trigonal Nb3TeAtBr3Cl3 in P3m1, no. 156 by ML-r2SCAN+rVV10 shifted to the HSE06 gap => predicted onset above band gap 0.02 eV
hexagonal Hf5Nb in P-62m, no. 189 by ML-r²SCAN => interband ε2 (3 eV) 17